Estimated by a model fitted to DFT

| Crystal | System | Functional | Binding energy (positive if they attract) (Be_Si(-2) + Mn_Si(-1) → Be_Si–Mn_Si(-3)) [eV] |
|---|---|---|---|
| 4H-SiC | single Be atom replacing Si and substitutional Mn on the Si site on neighbouring sites | ML-estimated HSE06 | -0.86 |